Machine-learning estimates.

formula, space group, method, transverse sound speed [km/s]
Pd6V2O, C2/m, ML-r²SCAN, 2.5
Ir1 Ta1 Tm1, P6̄2m, ML-r²SCAN, 1.9
Ga2 La8 Pt1, C2/m, ML-r²SCAN, 1.4
Pd1 Ru4 Y5, P4/mmm, ML-r²SCAN, 2.4
RhAs, I4mm, ML-r²SCAN, 2.5
Ca2 Cu1 O9 Pt3 Ra3, C2/m, ML-r²SCAN, 2.2
Nb2 Pt2 Y1, P4/nmm, ML-r²SCAN, 2.1
Sc6PtAl2Se3, C2/m, ML-r²SCAN, 2.9
Ca2Ga, Pnma, ML-r²SCAN, 2.4
Ca5 Pd2 Si1, I4/mcm, ML-r²SCAN, 2.4
Rh11 Sb6 Sc3 Y7 Zr6, Cmmm, ML-r²SCAN, 2.5
Ca3ScPd4, P4/mmm, ML-r²SCAN, 2.1
Ag1 As2 Ba7 Te2, I4/mmm, ML-r²SCAN+rVV10, 1.7
Sc2Pt4PdAl, P-3m1, ML-r²SCAN, 2.1
Bi1 Pd2 Sc3, P3̄m1, ML-r²SCAN+rVV10, 1.8
C1 Dy3 Ga1 S7, P6₃, ML-r²SCAN, 2.5
Er4 Gd1 Pt15, R3̄m, ML-r²SCAN, 2.0
Ge1 Hg1 Se1, Imm2, ML-r²SCAN+rVV10, 1.14
Al1 Ba1 H1 Si1, P3m1, ML-r²SCAN, 3.3
C14H26N2O12Ni, P-1, ML-r²SCAN+rVV10, 2.4
Fe2SeS3, Pm, ML-r²SCAN, 4.7
Ta5VSb2, P-4m2, ML-r²SCAN, 2.6
Nb4 S4 Ti1, P1̄, ML-r²SCAN, 3.4
Ir2 Pt1 Zn4, Cmmm, ML-r²SCAN, 2.2
Fe3 Pt1 Sr2, Cm, ML-r²SCAN, 1.9
B6 Ca1 W2, P6/mmm, ML-r²SCAN, 4.8
Al4 I1 Pd2 Sc1, Amm2, ML-r²SCAN, 2.5
C₂H₄K₂N₂O₅, P2₁/c, ML-r²SCAN+rVV10, 2.2
Cu3 F1 Sr5, I4/mcm, ML-r²SCAN, 1.8
Al1 Ba6 Mg5, Immm, ML-r²SCAN, 1.9
Rh1 Sc1 Y3, P3m1, ML-r²SCAN, 2.1
Hf2 O5 S2 Y2, I4/mmm, ML-r²SCAN, 3.0